A fitted model's guesses for materials that may not exist

At the ML model of a dielectric-dependent hybrid + spin-orbit coupling level, KxNa1−xTaO3 (x = 0.5)/BaxPb1−xTiO3 (x = 0.5) grown on SrZrO3(001) (remark: this method failed a lab check) shows a conduction band offset Ec(second layer) − Ec(first layer) of -0.39 eV.
At the ML model of a dielectric-dependent hybrid + spin-orbit coupling level, β-AlGaO3/β-Al0.5In0.25Ga1.25O3 grown on β-Al0.75Ga1.25O3(−201) (remark: this method failed a lab check) shows a conduction band offset Ec(second layer) − Ec(first layer) of -0.63 eV.
At the ML model of a dielectric-dependent hybrid + spin-orbit coupling level, KNbO3/PbZrO3 grown on PbZrO3(001) (remark: this method failed a lab check) shows a conduction band offset Ec(second layer) − Ec(first layer) of 1.27 eV.
At the ML model of a dielectric-dependent hybrid + spin-orbit coupling level, Sr0.5Ca0.5Hf0.5Sn0.5O3/LaGaxSc1−xO3 (x = 0.25) grown on SrSnO3(001) (remark: this method failed a lab check) shows a conduction band offset Ec(second layer) − Ec(first layer) of 0.31 eV.
At the ML model of a dielectric-dependent hybrid + spin-orbit coupling level, β-Al0.25In0.5Ga1.25O3/β-(AlxGa1−x)2O3 (x = 0.125) grown on β-Al1.25Ga0.75O3(010) (remark: this method failed a lab check) shows a conduction band offset Ec(second layer) − Ec(first layer) of 0.69 eV.
According to an ML model of a dielectric-dependent hybrid + spin-orbit coupling, β-(AlxGa1−x)2O3 (x = 0.25)/β-AlInxGa1−xO3 (x = 0.5) grown on β-Al1.25Ga0.75O3(001) (remark: this method failed a lab check) has a conduction band offset Ec(second layer) − Ec(first layer) of -0.41 eV.
According to an ML model of a dielectric-dependent hybrid + spin-orbit coupling, β-(AlxGa1−x)2O3 (x = 0.125)/β-AlxIn1−xGaO3 (x = 0.5) grown on β-Al0.75In0.25GaO3(010) (remark: this method failed a lab check) has a conduction band offset Ec(second layer) − Ec(first layer) of -0.35 eV.
At the ML model of a dielectric-dependent hybrid + spin-orbit coupling level, K0.5Na0.5Nb0.5Sb0.5O3/KTaO3 on PbZrO3(001) (remark: this method failed a lab check) shows a conduction band offset Ec(second layer) − Ec(first layer) of -0.24 eV.
According to an ML model of a dielectric-dependent hybrid + spin-orbit coupling, LaxY1−xGaO3 (x = 0.5)/BaTiO3 grown on NdScO3(001) (remark: this method failed a lab check) has a conduction band offset Ec(second layer) − Ec(first layer) of -2.09 eV.
At the ML model of a dielectric-dependent hybrid + spin-orbit coupling level, SrZrO3/YLuO3 grown on SrHf0.5Sn0.5O3(001) (remark: this method failed a lab check) shows a conduction band offset Ec(second layer) − Ec(first layer) of 1.34 eV.
According to an ML model of a dielectric-dependent hybrid + spin-orbit coupling, CaSnxTi1−xO3 (x = 0.25)/NaTaxSb1−xO3 (x = 0.5) grown on Ba0.5Pb0.5TiO3(001) (remark: this method failed a lab check) has a conduction band offset Ec(second layer) − Ec(first layer) of 0.44 eV.
At the ML model of a dielectric-dependent hybrid + spin-orbit coupling level, LaAlxSc1−xO3 (x = 0.75)/LaGaO3 grown on LaScO3(001) (remark: this method failed a lab check) shows a conduction band offset Ec(second layer) − Ec(first layer) of -0.48 eV.
According to an ML model of a dielectric-dependent hybrid + spin-orbit coupling, CaZrO3/SrSnO3 on GdScO3(001) (remark: this method failed a lab check) has a conduction band offset Ec(second layer) − Ec(first layer) of -2.00 eV.
At the ML model of a dielectric-dependent hybrid + spin-orbit coupling level, BiScO3/PbSnO3 grown on LSAT(001) (remark: this method failed a lab check) shows a conduction band offset Ec(second layer) − Ec(first layer) of -0.68 eV.
According to an ML model of a dielectric-dependent hybrid + spin-orbit coupling, β-(AlxGa1−x)2O3 (x = 0.125)/β-Al0.25In0.5Ga1.25O3 grown on β-In0.25Ga1.75O3(010) (remark: this method failed a lab check) has a conduction band offset Ec(second layer) − Ec(first layer) of -0.44 eV.
According to an ML model of a dielectric-dependent hybrid + spin-orbit coupling, LaGaxIn1−xO3 (x = 0.75)/PbTiO3 grown on SrSnO3(001) (remark: this method failed a lab check) has a conduction band offset Ec(second layer) − Ec(first layer) of -1.84 eV.